crystal & symmetry & case & method & remark & result \\
\hline
C6H18MgOs4O12Cr2 & P-1 & - & ML-r2SCAN & - & band gap E_g neglecting spin-orbit coupling (r2SCAN) 1.78 eV \\
BaGa2Ge2O8 & P21/c & Mg on Ga's site & ML-HSE06 & further charges may be stable & (0/−) thermodynamic transition level below the conduction band edge 3.79 eV \\
Se8Ta2Zn3 & Pbam & aluminum at the zinc position, in the growth that favours it most & ML-r²SCAN with HSE06 band edges & further charges may be stable & formation energy (charge 0, Fermi level at VBM) 0.66 eV \\
Co6Ge8K4PdPt & Cm & - & ML-r2SCAN & - & R(450 nm) 41.0 % \\
P2Rb4Zn & R-3m & - & ML-r²SCAN with spin–orbit coupling & - & electronic band gap at the r2SCAN+SOC level 1.16 eV \\
Mn(C2H8N2)(C2O4) & C2/m & - & ML-r²SCAN+rVV10 shifted to the HSE06 gap & - & long-wavelength birefringence 0.194 \\
Ru(0001) on V2O5(001) & - & - & ML-r²SCAN+rVV10 & this method failed a lab check & W_adh (upper limit 2 × metal surface energy) 1.34 J m-2 \\
GaNb & P213 & - & ML-r2SCAN & - & Fermi-level density of states 0.430 per eV per atom \\
Bi2OSi3Zr6 & C2/m & - & ML-r2SCAN & - & Debye temp. 332 K \\
LaMn3Ge2 & P63/mmc & - & ML-r2SCAN & - & smallest principal value of unscreened ħω_p 2.60 eV \\
B4IrV & Pbam & - & ML-r2SCAN & - & R(550 nm) 49.4 % \\
AuBi2Pd7Se4Y4 & P4/mmm & - & ML-r2SCAN & - & R(550 nm) 43.2 % \\